Machine-learning estimates, not calculations

C_i–Co_i in C [Fd-3m] was studied in surrogate HSE06 hybrid DFT, where its complex binding energy (positive = bound) for C_i[-] + Co_i[0] → (C_i-Co_i)[-] equals 4.51 eV.

Ta_Hf–Ta_Hf in ordered Hf0.5Zr0.5O2 [Pc] (ordered alloy structure) was studied in ML-HSE06 hybrid DFT (remark: shallow levels aren't counted), where its charge-state transition level (-/2-) under the CBM equals 0.52 eV.

Within ML-HSE06 hybrid DFT, F_N–W_B in h-BN [P6_3/mmc] (remark: shallow levels aren't counted) is found to have a charge-state transition level (-/2-) under the CBM of 0.06 eV.

Within estimated HSE06 hybrid DFT, Mg hopping between interstitial positions in 4H-SiC (doubly positive) is found to have a migration barrier of 2.23 eV.

Within surrogate HSE06 hybrid DFT, Nb_Al–Sc_Al in wurtzite AlN is found to have a complex binding energy (positive = bound) for neutral defects of 0.31 eV.

Be_Si–Sn_Si in alpha-quartz SiO2 was studied in estimated HSE06 hybrid DFT (remark: shallow levels aren't counted), where its charge-state transition level (0/-) referenced to the VBM equals 2.45 eV.

Within ML-HSE06 hybrid DFT, As_Hf–Sc_Hf in HfO2 [Pca2_1] (remark: shallow levels aren't counted) is found to have a charge-state transition level (+/0) referenced to the VBM of 0.68 eV.

Within ML-estimated HSE06 hybrid DFT, Sc_Si–Zn_Si in diamond cubic Si [Fd-3m] is found to have a complex binding energy (positive = bound) for Sc_Si[0] + Zn_Si[0] → (Sc_Si-Zn_Si)[0] of 1.68 eV.

As on Ca's site next to Na on Ca's site in CaF2 [Fm-3m] was studied in surrogate HSE06 hybrid DFT, where its complex binding energy (positive = bound) for As_Ca[-] + Na_Ca[-] → (As_Ca-Na_Ca)[2-] equals -0.19 eV.

As_Zn–Ca_Zn in zinc-blende ZnTe was studied in ML-HSE06 hybrid DFT, where its complex binding energy (positive = bound) for As_Zn[+] + Ca_Zn[0] → (As_Zn-Ca_Zn)[+] equals 0.24 eV.

Te hopping between interstitial positions in θ-Al2O3 (doubly positive) was studied in ML-r2SCAN meta-GGA, where its migration barrier equals 0.84 eV.

Be on In's site next to N on O's site in bixbyite In2O3 [Ia-3] was studied in ML-predicted HSE06 hybrid DFT, where its complex binding energy (positive = bound) for Be_In[-] + N_O[3+] → (Be_In-N_O)[2+] equals 2.83 eV.

Sr_Y–Cu_i in C-type Y2O3 was studied in ML-estimated HSE06 hybrid DFT (remark: shallow levels aren't counted), where its charge-state transition level (2+/+) referenced to the VBM equals 0.64 eV.

Within surrogate HSE06 hybrid DFT, I on P's site next to O on P's site in zinc-blende GaP [F-43m] is found to have a complex binding energy (positive = bound) for I_P[2+] + O_P[-] → (I_P-O_P)[+] of 1.35 eV.

Mo_In–Sn_In in CuAu-I ordered In0.5Ga0.5As [P-4m2] (ordered alloy structure) was studied in ML-predicted HSE06 hybrid DFT (remark: shallow levels aren't counted), where its charge-state transition level (2+/+) referenced to the VBM equals 0.33 eV.

La on Zr's site next to Mn on Zr's site in ZrSiO4 [I41/amd] was studied in ML-predicted HSE06 hybrid DFT (remark: shallow levels aren't counted), where its charge-state transition level (2-/3-) referenced to the VBM equals 4.03 eV.